Estimates for ideal, clean interfaces

At the estimated r2SCAN+rVV10 level, KErS2(0001) (R-3m) with a Pd3P2S8(0001) (P-3m1) overlayer shows a work of separation of 0.32 J/m². According to estimated r2SCAN+rVV10, Cu(100) (Fm-3m) with a TaGe2(0001) (P6_222) overlayer has a work of separation of 3.22 J/m². According to estimated r2SCAN+rVV10, NaYS2(0001) (R-3m) with a MoSe2(0001) (P6_3/mmc) overlayer has a work of separation of 0.28 J/m². At the estimated r2SCAN+rVV10 level, Fd-3m LiZn(110) on P-6m2 NbN(10-10) shows a work of separation of 2.06 J/m². According to estimated r2SCAN+rVV10, Fm-3m NdSe(100) on Pmmm KAuO2(010) (remark: this method failed a lab check: work of separation) has a work of separation of 0.37 J/m². At the estimated r2SCAN+rVV10 level, P-3m1 NiTe2(0001) on I41/amd BaCu2O2(112) (remark: this method failed a lab check: work of separation) shows a work of separation of 0.68 J/m². At the estimated r2SCAN+rVV10 level, Rh(110) (Fm-3m) with a HfRu(100) (Pm-3m) overlayer shows a work of separation of 5.83 J/m². According to estimated r2SCAN+rVV10, Fd-3m YPt2(110) on I4mm BaSrTi2O6(100) [perovskite (110)] (remark: this method failed a lab check: work of separation) has a work of separation of 1.93 J/m². At the estimated r2SCAN+rVV10 level, Rh(111) in contact with WO2(100) (remark: this method has passed no lab check, and failed one on pairs that react) shows a work of separation of 2.23 J/m². According to estimated r2SCAN+rVV10, CoGa(110) (Pm-3m) with a BaPd(010) (Cmcm) overlayer has a work of separation of 1.39 J/m². At the estimated r2SCAN+rVV10 level, Co2MnAl(100) (Fm-3m) with a Dy(10-10) (P6_3/mmc) overlayer shows a work of separation of 3.38 J/m². According to estimated r2SCAN+rVV10, SrF2(111) (Fm-3m) with a PdTe2(0001) (P-3m1) overlayer (remark: this method failed a lab check: work of separation) has a work of separation of 0.32 J/m². At the estimated r2SCAN+rVV10 level, Ru(10-11) (P6_3/mmc) with a SrHg(110) (Pm-3m) overlayer shows a work of separation of 2.59 J/m². According to estimated r2SCAN+rVV10, Pm-3n Nb3Au(111) on P-3m1 SrZn2P2(0001) (remark: this method failed a lab check: work of separation) has a work of separation of 2.91 J/m². At the estimated r2SCAN+rVV10 level, InGaSb2(001) (P-4m2) [zincblende (100)] with a MgO(100) (Fm-3m) overlayer shows a work of separation of 0.42 J/m². According to estimated r2SCAN+rVV10, CdZnTe2(100) (P-4m2) [zincblende (110)] with a MgH2(110) (P4_2/mnm) overlayer has a work of separation of 0.69 J/m².